Estimates, from a fitted model

Columns: ML-estimated dielectric constant; ML-estimated formation enthalpy [eV/atom]; ML-estimated Debye θ [K]; ML-estimated band-gap energy [eV]
As1 Li1 O15 P3 Sm3 11 -3.02 466 6.02
Nd2MoCoO6 20 -2.79 404 0.54
Mg1 Sb2 Si1 12 -0.15 245 1.36
B3 Mg4 O10 Yb1 9 -3.11 623 3.87
Er0.98Ca0.02CoO3 17 -2.66 489 1.55
Ca3 Eu4 Nb2 S12 17 -1.99 275 1.38
Ba1 O15 Ta4 Zn4 31 -2.72 382 3.98
Ca$_5$Ta$_{3.62}$Nb$_{0.38}$O$_{15}$ 34 -3.31 458 4.35
monoclinic CaCo$_{0.92}$Al$_{0.16}$Ge$_{1.152}$Si$_{0.768}$O$_6$ (space group C2/c) 10 -2.53 520 3.58
tetragonal Ge2 Mn1 S7 Sr2 (space group P-42$_1$m) 10 -1.27 266 2.94
CeBaV2O8 13 -3.00 329 2.56
Ho1 Na1 O6 Ti2 130 -3.33 573 3.41
Er1 Nb1 O6 Ti1 26 -3.36 481 3.64
C2 O3 3.4 -0.96 275 4.64
Eu4Sc2CuIrO12 20 -2.89 390 1.44
LaCa4Ga3O10 14 -2.97 447 4.95